# Predictions of a model fitted to DFT for possibly hypothetical materials

monoclinic Mg₂(CH₂O₂N)(AuO₃) (space group C2) | ML-r2SCAN+rVV10 | G 12.9 GPa